Predictions of a model fitted to DFT for known or invented materials (not simulated directly)

Hg$_{0.25}$Zn$_{0.625}$Mg$_{0.125}$Se–InP heterointerface, coherently strained to (110)-oriented InP by ML-HSE06+SOC => predicted bandgap of the second layer 1.39 eV
Sr5Se4S (Immm) by ML-r2SCAN+rVV10 => κ$_{min}$ 0.579 W/(m K)